Estimated by a model fitted to DFT

R-3m GaGeTe(0001) on P-3m1 MgI2(0001)
functional: estimated r2SCAN+rVV10
work per unit area to separate the interface into two free surfaces: 0.22 J m-2

orthorhombic TiSi(110)/sillenite-type Bi12GeO20(110) interface
functional: estimated r2SCAN+rVV10
remark: this method failed a lab check: work of separation
work per unit area to separate the interface into two free surfaces: 1.89 J m-2

tetragonal Nb5Te4(100)/trigonal SrSb2O6(10-11) interface
functional: estimated r2SCAN+rVV10
remark: this method failed a lab check: work of separation
work per unit area to separate the interface into two free surfaces: 0.78 J m-2

hexagonal WC(10-10)/cubic SrZrO3(100) interface
functional: estimated r2SCAN+rVV10
remark: this method failed a lab check: work of separation
work per unit area to separate the interface into two free surfaces: 1.16 J m-2

P-3m1 Co2AlSi2(11-20) on Im-3 IrSb3(110)
functional: estimated r2SCAN+rVV10
remark: this method failed a lab check: work of separation
work per unit area to separate the interface into two free surfaces: 2.16 J m-2

trigonal Ti6O(0001)/hexagonal PbI2(0001) [4H polytype] interface
functional: estimated r2SCAN+rVV10
remark: this method failed a lab check: work of separation
work per unit area to separate the interface into two free surfaces: 1.47 J m-2

orthorhombic Rb2Se3(010)/cubic Ba2MgWO6(100) interface
functional: estimated r2SCAN+rVV10
work per unit area to separate the interface into two free surfaces: 0.79 J m-2

tetragonal ZrS(001)/monoclinic TaTe2(20-1) interface
functional: estimated r2SCAN+rVV10
work per unit area to separate the interface into two free surfaces: 0.52 J m-2

hexagonal LiPd(10-11)/CaCu5-type YCo5(10-10) interface
functional: estimated r2SCAN+rVV10
work per unit area to separate the interface into two free surfaces: 2.93 J m-2

Cmcm BaPd(010) on F-43m NiMnSb(100)
functional: estimated r2SCAN+rVV10
work per unit area to separate the interface into two free surfaces: 1.61 J m-2

Fd-3m MgAl2O4(110) on P31c Si3N4(10-10)
functional: estimated r2SCAN+rVV10
work per unit area to separate the interface into two free surfaces: 3.31 J m-2

hexagonal NbSe2(0001)/fluorite-type PtIn2(110) interface
functional: estimated r2SCAN+rVV10
work per unit area to separate the interface into two free surfaces: 1.03 J m-2

Pm-3m HoMg(110) on I4/mmm Gd2BiO2(001)
functional: estimated r2SCAN+rVV10
work per unit area to separate the interface into two free surfaces: 2.29 J m-2

MAX-phase Ti2GaN(0001)/rhombohedral Y2C(0001) interface
functional: estimated r2SCAN+rVV10
work per unit area to separate the interface into two free surfaces: 2.98 J m-2

Fm-3m NaH(100) on Pm-3m SrMnO3(100)
functional: estimated r2SCAN+rVV10
work per unit area to separate the interface into two free surfaces: 1.51 J m-2

antiferroelectric PbZrO3(001)/orthorhombic Sr2Nb2O7(010) interface
functional: estimated r2SCAN+rVV10
work per unit area to separate the interface into two free surfaces: 1.13 J m-2

hexagonal SrPd5(10-10)/cubic SrF2(110) interface
functional: estimated r2SCAN+rVV10
remark: this method failed a lab check: work of separation
work per unit area to separate the interface into two free surfaces: 0.59 J m-2

ilmenite-type CaSnO3(10-14)/tetragonal AlGaAs2(112) [zincblende (110)] interface
functional: estimated r2SCAN+rVV10
work per unit area to separate the interface into two free surfaces: 1.57 J m-2

hexagonal AuSn(10-11)/cubic SrZrO3(110) interface
functional: estimated r2SCAN+rVV10
remark: this method failed a lab check: work of separation
work per unit area to separate the interface into two free surfaces: 0.88 J m-2

tetragonal CoGa3(100)/tetragonal AuI(001) interface
functional: estimated r2SCAN+rVV10
remark: this method failed a lab check: work of separation
work per unit area to separate the interface into two free surfaces: 0.57 J m-2

3C-Ag(100)/cubic Rb2O(110) interface
functional: estimated r2SCAN+rVV10
remark: this method failed a lab check: work of separation
work per unit area to separate the interface into two free surfaces: 0.69 J m-2

tetragonal TiGa3(001)/rhombohedral RbHoSe2(10-14) interface
functional: estimated r2SCAN+rVV10
remark: this method failed a lab check: work of separation
work per unit area to separate the interface into two free surfaces: 0.87 J m-2

cubic ZrN(100)/tetragonal Ba2Nb5O9(001) interface
functional: estimated r2SCAN+rVV10
work per unit area to separate the interface into two free surfaces: 1.54 J m-2

P21/c MoO2(100) on Fm-3m Rh(111)
functional: estimated r2SCAN+rVV10
work per unit area to separate the interface into two free surfaces: 2.36 J m-2